Machine-learning estimates for materials that may not exist

* Ni7Sn8CF50 (C2/m), 300 K: ML-r2SCAN frequency at which the normalised accumulated lattice thermal conductivity reaches 90% 166 cm-1
* GeBaF6 (P-31c), 300 K: ML-r2SCAN frequency at which the normalised accumulated lattice thermal conductivity reaches 90% 190 cm-1
* CsLaZnTe3 (Cmcm), at 300 K: ML-r2SCAN+rVV10 frequency at which the normalised accumulated lattice thermal conductivity reaches 90% 83 cm-1
* GaCrF6 (R-3), 300 K: ML-r2SCAN+U frequency at which the normalised accumulated lattice thermal conductivity reaches 90% 198 cm-1